Predictions of a model fitted to DFT (not calculations):

| Formula | Theory | Remark | Young's modulus [GPa] |
|---|---|---|---|
| glassy Sr–Ti–Zr–O (25 at.% Sr, 9.2 at.% Ti, 7.5 at.% Zr and 58.3 at.% O) | ML-r2SCAN+rVV10 | a learned potential made the glass | 69 |
| melt-quenched amorphous CaTiY (atomic ratio Ca:Ti:Y = 83:11:6) | ML-r2SCAN | a learned potential made the glass; the modulus is about 15% above a fully relaxed glass's | 18.5 |
| amorphous Co77P19B4 | ML-r2SCAN | a learned potential made the glass; the modulus is about 15% above a fully relaxed glass's | 165 |
| glassy Al–B–Si–Zr–O (14.7 at.% Al, 10.9 at.% B, 10.5 at.% Si, 1.5 at.% Zr and 62.4 at.% O) | ML-r2SCAN+rVV10 | a learned potential made the glass | 73 |
| glassy GeSbTe (atomic ratio Ge:Sb:Te = 11:19:70) | ML-r2SCAN+rVV10 | a learned potential made the glass | 21.1 |
| amorphous As20La14Te66 | ML-r2SCAN+rVV10 | a learned potential made the glass | 22.7 |
| glassy GeTeS (atomic ratio Ge:Te:S = 53:24:23) | ML-r2SCAN+rVV10 | a learned potential made the glass | 35.1 |
| glassy Si–Zr–O–N (30.4 at.% Si, 8.1 at.% Zr, 30.8 at.% O and 30.8 at.% N) | ML-r2SCAN+rVV10 | a learned potential made the glass | 148 |